Machine-learning estimates, not calculations

At the estimated hybrid DFT (HSE06) level, Al on Si's site next to Ga on O's site in alpha-quartz SiO2 (P3221) shows a binding energy (positive if they attract) (Al_Si(-1) + Ga_O(+1) → Al_Si–Ga_O(0)) of 1.74 eV.
According to estimated hybrid DFT (HSE06), Te on Si's site next to interstitial Co in diamond cubic Si (Fd-3m) has a binding energy (positive if they attract) (Te_Si(+2) + Co_i(+1) → Te_Si–Co_i(+3)) of -0.83 eV.
According to estimated hybrid DFT (HSE06), the Ga_Al–Sn_Al center in wurtzite aluminum nitride (remark: shallow levels aren't counted) has a transition level above valence band (+1/-1) of 4.49 eV.
According to ML-hybrid DFT (HSE06), the Br_N–Ge_Ga center in hexagonal gallium nitride has a binding energy (positive if they attract) (Br_N(0) + Ge_Ga(+1) → Br_N–Ge_Ga(+1)) of 0.36 eV.
According to estimated hybrid DFT (HSE06), the Cu_Hf–Sc_Hf center in ordered Hf₀.₅Zr₀.₅O₂ (Pc) (ordered alloy) (remark: shallow levels aren't counted) has a transition level above valence band (-1/-2) of 1.37 eV.
According to ML-hybrid DFT (HSE06), the La_Zr–W_Zr center in monoclinic zirconia (P2₁/c) (remark: shallow levels aren't counted) has a transition level above valence band (+2/+1) of 0.44 eV.
At the ML-hybrid DFT (HSE06) level, the Ga_C–Sc_Si center in 4H-silicon carbide (P6₃mc) shows a binding energy (positive if they attract) (Ga_C(+2) + Sc_Si(0) + h⁺ → Ga_C–Sc_Si(+3)) of 1.63 eV.
At the estimated hybrid DFT (HSE06) level, the Ti_Hf–W_Hf center in polar orthorhombic hafnium oxide (Pca2₁) shows a binding energy (positive if they attract) (Ti_Hf(0) + W_Hf(+1) → Ti_Hf–W_Hf(+1)) of 0.19 eV.
According to estimated hybrid DFT (HSE06), the Cl_O–F_O center in anatase titanium dioxide (I4₁/amd) (remark: shallow levels aren't counted) has a transition level above valence band (+8/+4) of 0.68 eV.
According to ML-estimated hybrid DFT (HSE06), the Ga_O–Ge_La center in hexagonal lanthanum oxide (remark: shallow levels aren't counted) has a transition level above valence band (+2/0) of 3.02 eV.
At the surrogate hybrid DFT (HSE06) level, Ga interstitial migration in θ-alumina (1- charge state) shows a migration barrier of 0.54 eV.
According to ML-hybrid DFT (HSE06), the Nb_Ga–P_Ga center in beta-gallium oxide (remark: shallow levels aren't counted) has a transition level above valence band (+1/0) of 3.76 eV.
According to ML-predicted hybrid DFT (HSE06), Sn on Ge's site next to interstitial K in diamond-cubic Ge (Fd-3m) has a binding energy (positive if they attract) (Sn_Ge(0) + K_i(+1) → Sn_Ge–K_i(+1)) of 0.06 eV.
At the ML-hybrid DFT (HSE06) level, the Ca_B–Fᵢ center in cubic boron arsenide (F4̄3m) (remark: shallow levels aren't counted) shows a transition level below conduction band (0/-1) of 0.97 eV.
According to ML-hybrid DFT (HSE06), the Nᵢ–Naᵢ center in ZB indium phosphide has a binding energy (positive if they attract) (N_i(-1) + Na_i(+1) → N_i–Na_i(0)) of 0.82 eV.
At the surrogate hybrid DFT (HSE06) level, the Hf_Ga–S_As center in ZB gallium arsenide shows a binding energy (positive if they attract) (Hf_Ga(+1) + S_As(+1) + 2 e⁻ → Hf_Ga–S_As(0)) of 0.3 eV.
At the estimated hybrid DFT (HSE06) level, a manganese-for-cerium substitution next to a tin-for-cerium substitution in fluorite cerium(IV) oxide (remark: shallow levels aren't counted) shows a transition level above valence band (+3/+2) of 0.51 eV.